# Output of a DFT surrogate

a-Ge0.77Sr0.23O0.885N0.59 by ML-r2SCAN meta-GGA (remark: a learned potential made the glass) -> formation energy -1.66 eV/atom
amorphous Ge37As3Se35Te25 by ML-r²SCAN+D3 (remark: a learned potential made the glass) -> formation energy -0.06 eV/atom
a-(MgO)0.733(Al2O3)0.163(SiO2)0.105 by ML-r2SCAN meta-GGA (remark: a learned potential made the glass) -> formation energy -2.92 eV/atom
a-(Al2O3)0.22(MgO)0.4(SiO2)0.267(Sc2O3)0.113 by ML-r2SCAN meta-GGA (remark: a learned potential made the glass) -> formation energy -3.13 eV/atom
a-Ge27Si12Te61 (at.%) by ML-r²SCAN+D3 (remark: a learned potential made the glass) -> formation energy 0.05 eV/atom
a-Ga8Ge8Si47S37 (at.%) by ML-r²SCAN+D3 (remark: a learned potential made the glass) -> formation energy -0.33 eV/atom
a-(MgO)0.655(Al2O3)0.19(SrO)0.155 by ML-r2SCAN meta-GGA (remark: a learned potential made the glass) -> formation energy -2.96 eV/atom
a-Ge31Si26Se43 (at.%) by ML-r²SCAN+D3 (remark: a learned potential made the glass) -> formation energy -0.12 eV/atom
a-(SiO2)0.646(MgO)0.328(La2O3)0.026 by ML-r2SCAN meta-GGA (remark: a learned potential made the glass) -> formation energy -2.97 eV/atom
amorphous Si88La12 oxynitride with 36% N by ML-r2SCAN meta-GGA (remark: a learned potential made the glass) -> formation energy -2.26 eV/atom
a-(SiO2)0.79(TiO2)0.15(MgO)0.06 by ML-r2SCAN meta-GGA (remark: a learned potential made the glass) -> formation energy -2.94 eV/atom
a-Ge38Sb6Te34Se22 (at.%) by ML-r²SCAN+D3 (remark: a learned potential made the glass) -> formation energy -0.03 eV/atom
a-Y0.53Si0.42Sc0.05O1.1N0.407 by ML-r2SCAN meta-GGA (remark: a learned potential made the glass) -> formation energy -2.89 eV/atom
a-(SiO2)0.561(Al2O3)0.245(Y2O3)0.122(Ta2O5)0.072 by ML-r2SCAN meta-GGA (remark: a learned potential made the glass) -> formation energy -3.13 eV/atom
amorphous La40Al31Si29 oxide by ML-r2SCAN meta-GGA (remark: a learned potential made the glass) -> formation energy -3.35 eV/atom
a-Ge30Si7Sb60S3 (at.%) by ML-r²SCAN+D3 (remark: a learned potential made the glass) -> formation energy 0.03 eV/atom
amorphous Si45Sb15Se40 by ML-r²SCAN+D3 (remark: a learned potential made the glass) -> formation energy -0.17 eV/atom
a-Si36Sb13Se51 (at.%) by ML-r²SCAN+D3 (remark: a learned potential made the glass) -> formation energy -0.23 eV/atom
a-Ga11Sb23S66 (at.%) by ML-r²SCAN+D3 (remark: a learned potential made the glass) -> formation energy -0.27 eV/atom
amorphous Ge21Ga11Te56Se12 by ML-r²SCAN+D3 (remark: a learned potential made the glass) -> formation energy -0.08 eV/atom
a-Si0.65Ta0.26Al0.09O1.731N0.236 by ML-r2SCAN meta-GGA (remark: a learned potential made the glass) -> formation energy -2.65 eV/atom
a-Si20Sb5Te18Se57 (at.%) by ML-r²SCAN+D3 (remark: a learned potential made the glass) -> formation energy -0.22 eV/atom
a-(Al2O3)0.93(La2O3)0.07 by ML-r2SCAN meta-GGA (remark: a learned potential made the glass) -> formation energy -3.17 eV/atom
amorphous As66Al34 oxide by ML-r2SCAN meta-GGA (remark: a learned potential made the glass) -> formation energy -2.30 eV/atom